{"compound": "Li2 Sn2 Te3", "space_group": "No. 166", "method": "ML-r2SCAN+rVV10", "ε(0)": 143}
{"compound": "Ca6 Ge1 O12 Pd3", "space_group": "No. 2", "method": "ML-r2SCAN and HSE06", "ε(0)": 14}
{"compound": "Bi3InSe6", "space_group": "R3m", "method": "ML-r2SCAN and r2SCAN+rVV10", "ε(0)": 50}
{"compound": "Cu1 Li1 Se1 Si1", "space_group": "No. 160", "method": "ML-r2SCAN", "ε(0)": 12}
{"compound": "Cl1 Fe2 H3 O3", "space_group": "No. 14", "method": "ML-r2SCAN+U and HSE06", "ε(0)": 7}
{"compound": "Hf3 Mg2 O12 Pb2", "space_group": "No. 2", "method": "ML-r2SCAN", "ε(0)": 21}
{"compound": "Ba2CaIn2P4", "space_group": "C2/m", "method": "ML-r2SCAN and r2SCAN+rVV10", "ε(0)": 20}
{"compound": "Cs6 O9 W2", "space_group": "No. 225", "method": "ML-r2SCAN", "ε(0)": 7}
{"compound": "Au2 Ca1 O16 Se4", "space_group": "No. 70", "method": "ML-r2SCAN", "ε(0)": 7}
{"compound": "Cr1 Fe3 O16 V4", "space_group": "No. 5", "method": "ML-r2SCAN+U, with HSE06's ε∞", "ε(0)": 16}
{"compound": "Mn2NbO3(PO4)", "space_group": "Cm", "method": "ML-r2SCAN+U, with HSE06's ε∞", "ε(0)": 12}
{"compound": "BaPaNbO6", "space_group": "Pna21", "method": "ML-r2SCAN", "ε(0)": 30}
{"compound": "Ba3 Li4 O7 Zn2", "space_group": "No. 4", "method": "ML-r2SCAN", "ε(0)": 15}
{"compound": "Cr3 Mo1 O18 Sr6 U2", "space_group": "No. 2", "method": "ML-r2SCAN+U and HSE06", "ε(0)": 20}
{"compound": "Ir1 Mg2 O4", "space_group": "No. 74", "method": "ML-r2SCAN", "ε(0)": 11}
{"compound": "Cl1 O6 P1 S2 Sr1", "space_group": "No. 36", "method": "ML-r2SCAN", "ε(0)": 6.5}
{"compound": "B5 O10 Y1 Zn1", "space_group": "No. 14", "method": "ML-r2SCAN", "ε(0)": 9}
{"compound": "Cl1 N2 O9 Y3", "space_group": "No. 44", "method": "ML-r2SCAN+U, with HSE06's ε∞", "ε(0)": 10}
{"compound": "O6 Re1 Sb1 Y1", "space_group": "No. 149", "method": "ML-r2SCAN+U and HSE06", "ε(0)": 13}
{"compound": "SrLaScO4", "space_group": "Cmc21", "method": "ML-r2SCAN", "ε(0)": 26}
{"compound": "Na1 Nd1 O12 P4", "space_group": "No. 2", "method": "ML-r2SCAN+U and HSE06", "ε(0)": 7}
{"compound": "Sr2Mg3MnP2S11", "space_group": "Pmm2", "method": "ML-r2SCAN", "ε(0)": 10}
{"compound": "Mn2BeCo2AgAs3O12", "space_group": "Pnnm", "method": "ML-r2SCAN", "ε(0)": 9}
{"compound": "Ca4 O1 P1 Sb1", "space_group": "No. 8", "method": "ML-r2SCAN and r2SCAN+rVV10", "ε(0)": 18}
{"compound": "S3 Si1 Tl2", "space_group": "No. 2", "method": "ML-r2SCAN+rVV10 and HSE06", "ε(0)": 18}
{"compound": "Hf3 O15 Te2 W1", "space_group": "No. 2", "method": "ML-HSE06", "ε(0)": 16}
{"compound": "BiTaW2O10", "space_group": "Amm2", "method": "ML-r2SCAN+U and HSE06", "ε(0)": 57}
{"compound": "Bi5 La3 O12", "space_group": "No. 217", "method": "ML-r2SCAN", "ε(0)": 18}
{"compound": "Ac1 Cu4 La6 O16 Y1", "space_group": "No. 2", "method": "ML-r2SCAN+U and HSE06", "ε(0)": 26}
{"compound": "Ge2SeS3", "space_group": "Cm", "method": "ML-r2SCAN and r2SCAN+rVV10", "ε(0)": 6.1}
{"compound": "H1 O7 P2 Tl1", "space_group": "No. 62", "method": "ML-r2SCAN and HSE06", "ε(0)": 8}
{"compound": "C1 Cs1 Na2 O3", "space_group": "No. 59", "method": "ML-r2SCAN", "ε(0)": 7}